formula, symmetry, case, theory, surface energy [J/m²]
AuNiZn2 (102), P4/mmm, -, ML-r2SCAN meta-GGA, 1.2
dilanthanum tritelluride (011), Immm, -, ML-r2SCAN+rVV10, 0.4
K3Na2InO4 (10-1), P21/c, -, ML-r2SCAN meta-GGA, 0.5
Hf6VCoGe2 (001), C2, -, ML-r2SCAN meta-GGA, 2.0
Pd5Te2 (100), C2/c, -, ML-r2SCAN meta-GGA, 0.6
Ca12Co2Sb3O4 (001), P21/m, -, ML-DFT (PBEsol), 0.7
V2FeCoP2 (011), Pmc21, -, ML-r2SCAN meta-GGA, 2.3
Cs2MgBe2Te3S (001), C2/m, -, ML-r2SCAN+rVV10, 0.2
Zn2GeO4, I-4, (101) surface, ML-r2SCAN meta-GGA, 1.1
Mg2PdTiSb2 (100), I-42d, -, ML-r2SCAN+rVV10, 1.1
Po2TeI2 (01-15), R-3m, -, ML-r2SCAN+rVV10, 0.2
SrAs2O6, P-31m, (11-22) surface, ML-r2SCAN+rVV10, 1.0